Q: What does ML-DFT (r2SCAN) give for Hf3Mn4Si4 (I4/m)?
A: The CIELAB lightness L* is 76.2.

Q: What does ML-r²SCAN shifted to the HSE06 gap give for RbK3PO3N (P213)?
A: The n(589 nm) is 1.66.